Surrogate-model predictions

β-In$_{2}$S$_{3}$(001) grown on tetragonal BaMoO$_{4}$(001) by ML-r2SCAN+rVV10 → work of separation 0.6 J/m²
cubic InAs(100) grown on cubic PbS(110) by ML-r2SCAN+rVV10 → work of separation 0.8 J/m²